Output of a DFT surrogate for materials that may not exist (not simulated directly)

KIn6Br10 [#2] | ML-r²SCAN+rVV10 | heat of formation -0.95 eV atom⁻¹
Rh4PtBi3Sb [#194] | ML-r²SCAN+rVV10 | heat of formation -0.22 eV atom⁻¹